These calculated values have been blurred a little, so none is exact

Crystal  Case  Functional  Migration barrier in the (-1 0 2) plane [eV]
monoclinic hafnium oxide  interstitial sodium (Na_i) diffusion, singly positive  approximate DFT-r2SCAN  2.84